About these data: all values are estimated by a machine-learned model of the named method and are neither calculated nor measured. Some random noise has been added.

The estimated r²SCAN+rVV10 relaxed separation work (lower of the values for leaving the impurity on the film or on the substrate) for the NiAl(110)/fluorite-structured ThO2(111) interface with sulfur at 3/4 monolayer coverage (remark: this method failed a lab check: a work of adhesion's change between two substrates) is 0.38 J/m2.
For an extra vanadium atom between lattice sites bound to a vacant site bordered by four Sn in substitutional positions in diamond-cubic Ge (Fd-3m) (remark: all defects neutral), we find the estimated HSE06 incremental interstitial binding energy to be 2.1 eV.
Density functional theory with estimated HSE06 puts the overall cluster binding energy (all species neutral, positive when more stable than the fully separated parts) for the Zn2V complex in diamond cubic silicon at about 3.6 eV.
Q: What is the estimated r²SCAN+rVV10 film-substrate work of separation (including relaxation, with the impurity remaining on the surface where it is more stable) for Bi(0001) bonded to ZrO2(101) (tetragonal zirconia type) with a sheet density of 1.3e15 chlorine atoms per cm² in between (remark: this method failed a lab check: a work of adhesion's change between two substrates)? A: 0.4 J/m2.
